Estimated by a model fitted to DFT

Ga2O3, Al in interstitial configuration in charge state +1, β-phase | ML-r2SCAN | long-range migration barrier: 1.22 eV
hexagonal La2O3, Sn atom at an interstitial site in the +2 charge state | ML-predicted r2SCAN | long-range migration barrier: 1.25 eV
InP [F-43m], interstitially diffusing O with charge -2, zinc-blende | ML-HSE06 | rate-limiting migration barrier: 1.81 eV
Ag, Ag-site Ga with an adjacent Ag vacancy, fcc | ML-predicted r2SCAN | migration barrier: 0.7 eV
silicon, Pt_Si + V_Si complex in the +2 charge state | ML-estimated HSE06 | energy barrier for diffusion (excluding formation): 1.62 eV
fluorite CaF2, mobile interstitial Si in charge state +4 | ML-estimated r2SCAN | diffusion barrier: 2.81 eV
YOF, diffusing W interstitials in charge state +2, rhombohedral | ML-estimated r2SCAN | hopping barrier for long-range diffusion: 2.04 eV
LiTaO3 [R3c], Co interstitial in charge state +3, rhombohedral | surrogate r2SCAN | migration barrier: 2.26 eV
TiO2 [P42/mnm], Ca_Ti with a neighbouring V_Ti [-6], rutile | ML-estimated r2SCAN | migration barrier: 1.91 eV
GaSb, Li_Ga bound to a nearest-neighbour Ga vacancy carrying total charge +1, zinc-blende | estimated HSE06 | migration energy: 1.28 eV
ZnSe [F-43m], Sb migration by the interstitial mechanism, zinc-blende, charge +1 | estimated HSE06 | hopping barrier for long-range diffusion: 0.63 eV
ZrN, P_N bound to a nearest-neighbour N vacancy, rock-salt | ML-r2SCAN | energy barrier for diffusion (excluding formation): 4.09 eV
MgO [Fm-3m], iron hopping via vacancies, rock-salt, on Mg's site, paired with a vacancy of Mg, charge -1 | ML-estimated r2SCAN | migration barrier: 2.25 eV
TiSi2 [Fddd], Lu migration by the vacancy mechanism, C54, on Si's site, paired with a vacancy of Si | surrogate r2SCAN | activation energy for migration: 1.95 eV
bulk 2H-MoS2, Ta on interstitial sites with charge +1 | ML-estimated r2SCAN | migration barrier: 1.45 eV
bulk 2H-WS2, Sb in interstitial configuration carrying total charge -1 | estimated HSE06 | kinetic barrier to long-range diffusion: 0.96 eV